Formula & Space group & Method & Room-temperature resistivity [uOhm cm] \\
\hline
Li4Si3As5 & P63/mmc & ML-r2SCAN meta-GGA & 53 \\
Ru2CuSn & Fm-3m & ML-DFT (PBEsol) & 13.4 \\
Hf2CdBN & P63/mmc & ML-r2SCAN meta-GGA & 19.6 \\
Ti4CdC2 & Cmcm & ML-r2SCAN meta-GGA & 34.4 \\
Ba4LaAl5SnIr3 & Pmm2 & ML-DFT (PBEsol) & 84 \\
Sr8Si11 & P42/nmc & ML-r2SCAN meta-GGA & 168 \\
KAlBi & P4/nmm & ML-r2SCAN meta-GGA & 48 \\
Dy3Mn6Si4Mo2 & I4/mmm & ML-r2SCAN meta-GGA & 111 \\
KRbSc2Ga2Sn2 & P-31c & ML-PBEsol with spin–orbit coupling & 83 \\
ZrRh4Zn3 & P4/mmm & ML-r2SCAN meta-GGA & 9.0 \\
SrIr12B6 & R-3m & ML-r2SCAN meta-GGA & 67 \\
Zn2InGa2 & P31m & ML-PBEsol with spin–orbit coupling & 11.0 \\
Pd3Se4S2 & I4/mmm & ML-r2SCAN meta-GGA & 52 \\
Ti23N30 & C2/m & ML-r2SCAN meta-GGA & 109 \\
La3NpFe2N7 & I4/mmm & ML-DFT (PBEsol) & 87 \\
Hf2Nb13Sb2As3 & Pm-3n & ML-r2SCAN meta-GGA & 94 \\